Machine-learning estimates:

Sn (100) in contact with Y-terminated YB2 (11−21)
functional: ML-r²SCAN+rVV10
remark: this method failed a lab check
work of separation: 1.80 J m⁻²

Co2MnSn in Fm-3m
functional: ML-r2SCAN
predicted band gap E_g: 0.00 eV

CaMg5O6 in C2/m, at 300 K
functional: ML-r2SCAN
phonon thermal conductivity of the isotopically pure crystal: 13.5 W m⁻¹ K⁻¹

Li3LuAs2 in P-3m1, F on Li's site
functional: ML-HSE06
remark: further charges may be stable
E(+/0) - E_VBM: 0.05 eV

a-(B2O3)0.355(GeO2)0.319(SiO2)0.232(Na2O)0.094
functional: ML-r²SCAN+rVV10
remark: a learned potential made the glass
mass per unit volume: 2.56 g/cc

Pd5Pt4Bi in I4/mmm, neutral Bi vacancy, Bi-rich
functional: ML-r2SCAN
formation energy: 2.20 eV

Ta2O5 in #74, (103) facet, from the bulk band edges
functional: ML-HSE06
ionization potential: 8.02 eV

GaAl2Sb3 in Cc
functional: ML-r²SCAN and r²SCAN+rVV10
low-frequency dielectric constant: 12.6